Approximate values: calculated results with some random noise added.

The entry for SiC2N4(111) [Pn-3m] with a Rb2O(111) [Fm-3m] overlayer records the approximate r2SCAN+rVV10 separation work as about 1.60 J/m^2.
At the approximate r2SCAN+rVV10 level, the separation work for CdS(110) [F-43m] with a Gd3NbO7(100) [Cmcm] overlayer is 1.40 J/m^2.
The approximate r2SCAN+rVV10 separation work for Fm-3m TiC(100) on C2/m MnPS3(001) (remark: this method failed a lab check: work of separation) is about 0.36 J/m^2.
The separation work obtained with approximate r2SCAN+rVV10 for BiOBr(001) [P4/nmm] with a CaGe2O5(010) [P-1] overlayer is about 0.14 J/m^2.
Modelling AlInAs2(100) [P-4m2] [zincblende (110)] with a PtCoO2(01-12) [R-3m] overlayer (remark: this method failed a lab check: work of separation) with approximate r2SCAN+rVV10, one finds that the separation work is 1.91 J/m^2.
With approximate r2SCAN+rVV10, the ideal work of separation (W_sep) for Ag(111) deposited on BaWO4(101) (remark: this method failed a lab check: a work of adhesion's change between two substrates) is about 0.35 J/m^2.
In the case of LaAlO3(10-14) [R-3c] with a PrMg(110) [Pm-3m] overlayer (remark: this method failed a lab check: work of separation), the separation work from approximate r2SCAN+rVV10 is about 3.05 J/m^2.
The value we adopt for the approximate r2SCAN+rVV10 separation work of CaTe(100) [Fm-3m] with an YSi2(001) [I4_1/amd] overlayer (remark: this method failed a lab check: work of separation) is about 0.3 J/m^2.
For P63/mmc MoSe2(0001) on P63/mmc InGaO3(0001), we find the approximate r2SCAN+rVV10 separation work to be 0.80 J/m^2.
The short answer is that the approximate r2SCAN+rVV10 ideal work of separation (W_sep) for La(001) deposited on Ti-terminated TiB2(0001) is 3.07 J/m^2.
Approximate r2SCAN+rVV10 puts the separation work for Cu3VS4(110) [P-43m] with a PtGe2(110) [Pnnm] overlayer (remark: this method failed a lab check: work of separation) at about 0.4 J/m^2.
With exchange and correlation described by approximate r2SCAN+rVV10, the separation work for Pbcn Mo2C(010) on P21 Te2O5(001) (remark: this method failed a lab check: work of separation) is about 3.1 J/m^2.
Approximate r2SCAN+rVV10 predicts the separation work for P4/mmm BaNb7O9(001) on Fm-3m Ni(111) to be 1.9 J/m^2.
